These calculated values have been blurred a little, so none is exact.

For the metastable transition level ε(0/1-) measured from the VBM of a pair made of a vacancy on the tellurium sublattice and hydrogen at an interstitial site in ZnTe (remark: the host may rearrange around v_Te–H_i(-1); v_Te–H_i can rearrange into a lower defect), approximate HSE06 yields about 0.48 eV.
Method: approximate r2SCAN; property: metastable transition level ε(0/1-) measured from the VBM; structure: a pair made of tin replacing germanium and hydrogen at an interstitial site in zinc-blende Si0.5Ge0.5 (F-43m, modeled as an ordered alloy); value: 0.43 eV.
The predicted metastable transition level ε(4+/3+) measured from the VBM for sulfur replacing oxygen in cubic In2O3 (remark: the host may rearrange around S_O(+4); S_O(+4) may not be converged), using approximate r2SCAN, is about 0.14 eV.
Going by approximate r2SCAN, the metastable transition level ε(3+/2+) measured from the VBM for a pair made of boron replacing magnesium and nitrogen replacing oxygen in MgO should be 0.6 eV.
At the approximate r2SCAN level, the metastable transition level ε(0/1-) measured from the VBM for a pair made of yttrium replacing zirconium and fluorine at an interstitial site in monoclinic ZrO2 (P2_1/c) (remark: Y_Zr–F_i(0) can rearrange into a lower defect; the host may rearrange around Y_Zr–F_i(0); Y_Zr–F_i can rearrange into a lower defect) is 0.8 eV.
Within approximate HSE06, the metastable transition level ε(1+/0) measured from the VBM for Cl on O's site next to interstitial H in monoclinic ZrO2 (P21/c) comes to 3.21 eV.
As for a pair made of barium replacing hafnium and copper at an interstitial site in monoclinic HfO2 (P2_1/c), the metastable transition level ε(1-/2-) measured from the VBM with approximate HSE06 comes out at about 5.02 eV.
In approximate r2SCAN, the metastable transition level ε(1-/2-) measured from the VBM associated with a pair made of lanthanum replacing hafnium and tantalum replacing hafnium in polar orthorhombic HfO2 (Pca2_1) is 4.74 eV.
For the metastable transition level ε(2-/3-) measured from the VBM of a pair made of silicon replacing hafnium and tungsten replacing hafnium in ordered Hf0.5Zr0.5O2 (Pc, modeled as an ordered alloy) (remark: some electrons of Si_Hf–W_Hf(-3) may be the host's own), approximate r2SCAN yields 3.66 eV.
The value we adopt for the approximate HSE06 metastable transition level ε(1+/0) measured from the VBM of a pair made of fluorine replacing oxygen and fluorine replacing oxygen in α-Al2O3 (R-3c) is about 6.47 eV.
If approximate r2SCAN is used for a pair made of germanium replacing aluminum and titanium replacing aluminum in alpha-Al2O3, the resulting metastable transition level ε(0/1-) measured from the VBM is 4.4 eV.
Going by approximate PBE0, the metastable transition level ε(0/1-) measured from the VBM for F on O's site next to Hf on La's site in hexagonal La2O3 (P-3m1) should be about 5.18 eV.
